Note: every value here is a machine-learned estimate of the named method's result; none was calculated or measured. Some random noise has been added.

Question: For the vacancy-phosphorus pair (V_Zn–P_Zn) in ZnO, what is the E_b for neutral defects (positive means attraction) in surrogate HSE06? Answer: 4.41 eV.
In surrogate HSE06, the binding energy for neutral pair from neutral constituents (energy cost of separating the pair) associated with the (H_C + S_C) complex in cubic diamond (C) is 7.83 eV.
The surrogate HSE06 prediction for the pair binding strength (energy by which the neutral pair lies below its separate neutral constituents) of Sb at a site normally held by Mo adjacent to an extra S atom on the monolayer in monolayer MoS₂ is 0.42 eV.
Evaluating the binding energy of the complex (energy released on pairing) for neutral pair from neutral constituents for a Zn interstitial defect neighboring a Zr interstitial defect in quartz (SiO₂) (P3₂21) with surrogate HSE06 gives about 0.7 eV.
Evaluating the complex binding energy (neutral pair from neutral constituents, isolated defects minus complex) for an oxygen interstitial next to titanium in an interstitial position in rutile SnO2 (#136) with surrogate HSE06 gives about 3.84 eV.
For a chlorine–niobium defect pair (Cl_i–Nb_i) in α-quartz GeO2 (P3_121), the surrogate HSE06 binding energy Eb for neutral pair from neutral constituents (energy released on pairing) is 4.89 eV.
For a system consisting of a Co interstitial adjacent to a Re substitutional in cubic diamond (carbon), the surrogate HSE06 binding energy for neutral pair from neutral constituents (> 0 is attractive) is 4.6 eV.
